Surrogate-model predictions for materials that may not exist.

## non-crystalline Si-Hf-Ge (34 at.% Hf and 25 at.% Ge, balance Si)
ML-r2SCAN results
remark: a learned potential made the glass; the modulus is about 15% above a fully relaxed glass's
elastic modulus: 115 GPa

## non-crystalline (Zr$_{0.52}$Si$_{0.48}$)O$_{2}$
ML-r²SCAN+rVV10 results
remark: a learned potential made the glass
elastic modulus: 92 GPa

## non-crystalline aluminum silicon boron oxide (Al$_{0.5}$Si$_{0.43}$B$_{0.07}$O$_{1.715}$)
ML-r²SCAN+rVV10 results
remark: a learned potential made the glass
elastic modulus: 89 GPa

## amorphous Si72Mo16Al12 oxynitride with 49% N
ML-r²SCAN+rVV10 results
remark: a learned potential made the glass
elastic modulus: 154 GPa

## non-crystalline Ta$_{29.6}$Zn$_{8.9}$Ba$_{2}$O$_{8.9}$N$_{50.6}$
ML-r²SCAN+rVV10 results
remark: a learned potential made the glass
elastic modulus: 133 GPa

## non-crystalline Nb-La-O (cation ratio Nb:La = 76:24)
ML-r²SCAN+rVV10 results
remark: a learned potential made the glass
elastic modulus: 71 GPa

## a-W-Mo (32 at.% Mo, balance W)
ML-r2SCAN results
remark: a learned potential made the glass; the modulus is about 15% above a fully relaxed glass's
elastic modulus: 213 GPa

## non-crystalline magnesium silicon boron phosphorus oxide (Mg$_{0.34}$Si$_{0.27}$B$_{0.23}$P$_{0.16}$O$_{1.625}$)
ML-r²SCAN+rVV10 results
remark: a learned potential made the glass
elastic modulus: 68 GPa

## non-crystalline Se-P-Te (20 at.% P and 8 at.% Te, balance Se)
ML-r²SCAN+rVV10 results
remark: a learned potential made the glass
elastic modulus: 14.2 GPa

## amorphous Sn58Zn28Hf14 oxide
ML-r²SCAN+rVV10 results
remark: a learned potential made the glass
elastic modulus: 125 GPa

## amorphous Zr57La20Mg18Hf5 oxynitride with 43% N
ML-r²SCAN+rVV10 results
remark: a learned potential made the glass
elastic modulus: 121 GPa

## non-crystalline Nb-Zr-O (cation ratio Nb:Zr = 80:20)
ML-r²SCAN+rVV10 results
remark: a learned potential made the glass
elastic modulus: 77 GPa

## amorphous Al80Hf20 oxynitride with 42% N
ML-r²SCAN+rVV10 results
remark: a learned potential made the glass
elastic modulus: 181 GPa

## non-crystalline tin aluminum indium gallium oxide (Sn$_{0.53}$Al$_{0.2}$In$_{0.19}$Ga$_{0.08}$O$_{1.765}$)
ML-r²SCAN+rVV10 results
remark: a learned potential made the glass
elastic modulus: 131 GPa

## non-crystalline silicon magnesium aluminum oxide (Si$_{0.51}$Mg$_{0.39}$Al$_{0.1}$O$_{1.56}$)
ML-r²SCAN+rVV10 results
remark: a learned potential made the glass
elastic modulus: 94 GPa

## non-crystalline silicon phosphorus calcium lanthanum oxide (Si$_{0.74}$P$_{0.09}$Ca$_{0.09}$La$_{0.08}$O$_{1.915}$)
ML-r²SCAN+rVV10 results
remark: a learned potential made the glass
elastic modulus: 62 GPa